These calculated values have been blurred a little, so none is exact

Calculations on the N_O substitutional defect in the first coordination shell of a single N atom replacing O in HfO2 (Pca21) with approximate HSE06 yield a thermodynamic +2/+1 level above the valence band of 2.47 eV.

With approximate HSE06, we obtain for selenium on the silicon site beside selenium substituting for silicon in diamond cubic Si (Fd-3m) an energy released by the reaction Se_Si(0) + Se_Si(0) → Se_Si–Se_Si(0) of 1.35 eV.